LaHfO<sub>2</sub>(AsO<sub>4</sub>) (P2/c, #13), N dopant on an O site (N<sub>O</sub>) by ML-DFT-HSE06 (remark: further charges may be stable) => E(0/1−) - E<sub>VBM</sub> 2.2 eV
AgHg<sub>2</sub>AlS<sub>4</sub> (I-42m, #121), N dopant on a S site (N<sub>S</sub>) by ML-r2SCAN with HSE06 band edges (remark: further charges may be stable) => E(0/1−) - E<sub>VBM</sub> 0.6 eV
NaInTe2 (I-42d), Te on In's site by ML-DFT-HSE06 (remark: further charges may be stable) => E(0/1−) - E<sub>VBM</sub> 1.1 eV
kesterite Ag<sub>2</sub>ZnSiSe<sub>4</sub>, P dopant on a Si site (P<sub>Si</sub>) by ML-DFT-HSE06 (remark: further charges may be stable) => E(0/1−) - E<sub>VBM</sub> 1.7 eV
Li<sub>2</sub>BeBr<sub>4</sub> (Cmmm, #65), Na dopant on a Be site (Na<sub>Be</sub>) by ML-r2SCAN with HSE06 band edges (remark: further charges may be stable) => E(0/1−) - E<sub>VBM</sub> 1.5 eV
Ba<sub>2</sub>SnTe<sub>4</sub> (P2<sub>1</sub>/c, #14), Sn-site vacancy (V<sub>Sn</sub>) by ML-DFT-HSE06 (remark: further charges may be stable) => E(0/1−) - E<sub>VBM</sub> 0.9 eV
CuPd<sub>2</sub>F<sub>6</sub> (P-1, #2), Rh dopant on a Cu site (Rh<sub>Cu</sub>) by ML-r2SCAN with HSE06 band edges (remark: further charges may be stable) => E(0/1−) - E<sub>VBM</sub> 2.5 eV
ordered CaTe<sub>0.5</sub>Se<sub>0.5</sub> (I-42d, #122), N dopant on a Te site (N<sub>Te</sub>) by ML-r2SCAN+rVV10 with HSE06 band edges (remark: further charges may be stable) => E(0/1−) - E<sub>VBM</sub> 1.2 eV
Sr<sub>2</sub>InGeP (P2<sub>1</sub>/m, #11), Ca dopant on an In site (Ca<sub>In</sub>) by ML-r2SCAN+rVV10 with HSE06 band edges (remark: further charges may be stable) => E(0/1−) - E<sub>VBM</sub> 0.0 eV
Ba<sub>2</sub>OTe (P4/nmm, #129), K dopant on a Ba site (K<sub>Ba</sub>) by ML-r2SCAN+rVV10 with HSE06 band edges (remark: further charges may be stable) => E(0/1−) - E<sub>VBM</sub> 0.3 eV
La<sub>2</sub>O<sub>2</sub>(O<sub>2</sub>) (C2/m, #12), C dopant on an O site (C<sub>O</sub>) by ML-r2SCAN with HSE06 band edges (remark: further charges may be stable) => E(0/1−) - E<sub>VBM</sub> 3.6 eV
Ge3Si13 (P1), Mn on Ge's site by ML-r2SCAN with HSE06 band edges (remark: further charges may be stable) => E(0/1−) - E<sub>VBM</sub> 0.8 eV
YNbO4 (C2/c), Fe on Nb's site by ML-DFT-HSE06 (remark: further charges may be stable) => E(0/1−) - E<sub>VBM</sub> 1.5 eV
InTaO<sub>4</sub> (C2/m, #12), interstitial In (In<sub>i</sub>) by ML-DFT-HSE06 (remark: further charges may be stable) => E(0/1−) - E<sub>VBM</sub> 4.6 eV
AgGaTeSe (I2<sub>1</sub>2<sub>1</sub>2<sub>1</sub>, #24), Zn dopant on a Ga site (Zn<sub>Ga</sub>) by ML-DFT-HSE06 (remark: further charges may be stable) => E(0/1−) - E<sub>VBM</sub> 0.0 eV
wurtzite-stannite Cu<sub>2</sub>MgSnS<sub>4</sub>, S-site vacancy (V<sub>S</sub>) by ML-DFT-HSE06 (remark: further charges may be stable) => E(0/1−) - E<sub>VBM</sub> 1.5 eV
NaTl<sub>3</sub>Te<sub>2</sub> (C2/m, #12), Na-site vacancy (V<sub>Na</sub>) by ML-DFT-HSE06 (remark: further charges may be stable) => E(0/1−) - E<sub>VBM</sub> 0.0 eV
Y<sub>2</sub>TiO<sub>5</sub> (Pnma, #62), Co dopant on a Ti site (Co<sub>Ti</sub>) by ML-r2SCAN with HSE06 band edges (remark: further charges may be stable) => E(0/1−) - E<sub>VBM</sub> 2.1 eV
Tl<sub>2</sub>ReCl<sub>2</sub>F<sub>4</sub> (C2/m, #12), C dopant on a Re site (C<sub>Re</sub>) by ML-r2SCAN with HSE06 band edges (remark: further charges may be stable) => E(0/1−) - E<sub>VBM</sub> 1.6 eV
MgAl<sub>3</sub>SiP<sub>5</sub> (P1, #1), P-site vacancy (V<sub>P</sub>) by ML-DD-RSH-CAM (remark: further charges may be stable) => E(0/1−) - E<sub>VBM</sub> 1.9 eV
YTaO<sub>4</sub> (C2/c, #15), Ta-on-Y antisite defect (Ta<sub>Y</sub>) by ML-DFT-HSE06 (remark: further charges may be stable) => E(0/1−) - E<sub>VBM</sub> 5.2 eV
trigonal CsLi₂NdAs₂ (P-3m1), V_Li by ML-r2SCAN with HSE06 band edges (remark: further charges may be stable; 4f levels left out) => E(0/1−) - E<sub>VBM</sub> 0.0 eV
MgAl<sub>4</sub>S<sub>7</sub> (F-43m, #216), Al-site vacancy (V<sub>Al</sub>) by ML-r2SCAN with HSE06 band edges (remark: further charges may be stable) => E(0/1−) - E<sub>VBM</sub> 1.2 eV
KTbS<sub>2</sub> (R-3m, #166), Cl dopant on a S site (Cl<sub>S</sub>) by ML-r2SCAN+rVV10 with HSE06 band edges (remark: further charges may be stable; 4f levels left out) => E(0/1−) - E<sub>VBM</sub> 3.4 eV
SrCa<sub>5</sub>O<sub>6</sub> (C2/m, #12), N dopant on an O site (N<sub>O</sub>) by ML-r2SCAN with HSE06 band edges (remark: further charges may be stable) => E(0/1−) - E<sub>VBM</sub> 2.5 eV
LaTaO<sub>4</sub> (P2<sub>1</sub>/c, #14), W dopant on a Ta site (W<sub>Ta</sub>) by ML-r2SCAN with HSE06 band edges (remark: further charges may be stable) => E(0/1−) - E<sub>VBM</sub> 4.2 eV
ordered In<sub>0.75</sub>Al<sub>0.25</sub>Sb (P-43m, #215), interstitial Sb (Sb<sub>i</sub>) by ML-r2SCAN+rVV10 with HSE06 band edges (remark: further charges may be stable) => E(0/1−) - E<sub>VBM</sub> 0.7 eV
MgHgGe<sub>3</sub>Se<sub>8</sub> (P2<sub>1</sub>, #4), Se-site vacancy (V<sub>Se</sub>) by ML-DD-RSH-CAM (remark: further charges may be stable) => E(0/1−) - E<sub>VBM</sub> 2.1 eV
Al<sub>5</sub>P<sub>3</sub>O<sub>3</sub> (Pmm2, #25), O-on-Al antisite defect (O<sub>Al</sub>) by ML-r2SCAN with HSE06 band edges (remark: further charges may be stable) => E(0/1−) - E<sub>VBM</sub> 1.4 eV
B<sub>2</sub>TeF<sub>6</sub> (P2<sub>1</sub>, #4), F-site vacancy (V<sub>F</sub>) by ML-r2SCAN with HSE06 band edges (remark: further charges may be stable) => E(0/1−) - E<sub>VBM</sub> 1.9 eV
Li2HfWN4 (Pc), Li on W's site by ML-DFT-HSE06 (remark: further charges may be stable) => E(0/1−) - E<sub>VBM</sub> 1.9 eV
Bi4Ta2O11 (P-1), W on Ta's site by ML-DD-RSH-CAM (remark: further charges may be stable) => E(0/1−) - E<sub>VBM</sub> 3.7 eV